Surrogate-model predictions for known or invented materials (not calculations).

[ML-DFT-r2SCAN] KLiNiSe₂ [No. 119]: effective mass of holes = 1.72 mₑ
[ML-DFT-r2SCAN] CdGa4As4S [R3m], (11-20) surface, from the bulk band edges: ionization energy = 5.16 eV
[ML-HSE06 + SOC] In0.3125Ga0.6875As0.3125Sb0.6875/InAs0.8125P0.1875 on In0.5Al0.5As(001) (remark: this method failed a lab check): valence band lineup (first layer measured from the second layer) = 0.66 eV
[an ML model of the study of a defect (r²SCAN+rVV10, against HSE06's band edges)] silicon dichloride [No. 62], Cu interstitial (remark: further charges may be stable): defect formation energy (DFE) with E_F at the center of the band gap, under defect-favoring growth conditions = 1.63 eV
[ML-DFT-r2SCAN] crystalline NbZrN2 on amorphous Al2O3 with 2 O/nm² between them (remark: a learned potential made the glass; this method failed a lab check): EWF = 4.35 eV
[ML-r²SCAN+U and HSE06] dicalcium ferrite [No. 46]: high-frequency dielectric constant = 4.24
[ML-DFT-r2SCAN] AlP₂O₆F [No. 15]: effective mass of holes = 4.5 mₑ
[ML-DFT-HSE06] Al₁₃O₉ [No. 99]: predicted E_gap = 0.00 eV
[ML-r²SCAN and r²SCAN+rVV10] gadolinium(III) iodide [No. 148]: high-frequency dielectric constant = 4.20
[ML-r²SCAN+rVV10 with HSE06 band edges] gallium(II) telluride [No. 194], F substitutional on Te (remark: further charges may be stable): charge-state transition level (+1/0) referenced to the VBM = 0.18 eV
[ML-r²SCAN+rVV10] Pb₂CuBS₄(1 0 0) [No. 82]: ionization energy = 5.00 eV
[ML-r²SCAN+rVV10] Ba2ThBe2As4 [C2/m]: effective mass of holes = 0.52 mₑ